Estimated by a model fitted to DFT

Fm-3m ZrC(100) on I4/mmm Sr3Ti2O7(001) by ML-estimated r2SCAN+rVV10 (remark: this method failed a lab check: work of separation) -> ideal work of separation 0.82 J/m²
C2/m Ga4GeO8(20-1) on top of F-43m SiC(110) by ML-estimated r2SCAN+rVV10 -> ideal work of separation 1.56 J/m²
R-3m Bi2Te3(0001) on Pnma Sb2S3(100) by ML-estimated r2SCAN+rVV10 -> ideal work of separation 0.2 J/m²
P4/mmm NbRu(101) on Pbam Y4C5(010) by ML-estimated r2SCAN+rVV10 -> ideal work of separation 3.66 J/m²
R-3m RbTbS2(10-14) on top of P4/nmm LaCuOSe(100) by ML-estimated r2SCAN+rVV10 -> ideal work of separation 0.99 J/m²
P-6m2 NbN(10-12) on top of Ima2 Ba2In2O5(100) by ML-estimated r2SCAN+rVV10 (remark: this method failed a lab check: work of separation) -> ideal work of separation 5 J/m²
Pt(001) coating on Ta-ended TaN(10−11) (tungsten carbide type) by ML-estimated r2SCAN+rVV10 (remark: this method has passed no lab check, and failed one on pairs that react) -> ideal work of separation 5.76 J/m²
Fm-3m PbSe(110) on P-4m2 InGaSb2(100) [zincblende (110)] by ML-estimated r2SCAN+rVV10 -> ideal work of separation 0.89 J/m²
Pd(001) coating on MnP-type NiGe(011) by ML-estimated r2SCAN+rVV10 (remark: this method has passed no lab check, and failed one on pairs that react) -> ideal work of separation 3.49 J/m²
Cc Cu2SiS3(010) on top of I-42m Zr3GeO8(001) by ML-estimated r2SCAN+rVV10 -> ideal work of separation 0.92 J/m²
Fe(110) coating on rutile-type SnO2(100) by ML-estimated r2SCAN+rVV10 (remark: this method failed a lab check: a work of adhesion's change between two substrates) -> ideal work of separation 2.99 J/m²
R-3m Bi3Se4(0001) on Cmcm VB(001) by ML-estimated r2SCAN+rVV10 -> ideal work of separation 2.01 J/m²
Ni(111) coating on FeB-type ZrSi(210) by ML-estimated r2SCAN+rVV10 (remark: this method has passed no lab check, and failed one on pairs that react) -> ideal work of separation 3.85 J/m²
C2/m Ni3Sn4(100) on Fd-3m SrPd2(100) by ML-estimated r2SCAN+rVV10 -> ideal work of separation 2.25 J/m²
Pnma SrHfO3(010) on I-42m Cu2CdGeSe4(001) by ML-estimated r2SCAN+rVV10 -> ideal work of separation 0.89 J/m²
Pm-3m LaPb3(110) on top of Ia-3 Sc2O3(110) by ML-estimated r2SCAN+rVV10 (remark: this method failed a lab check: work of separation) -> ideal work of separation 1.35 J/m²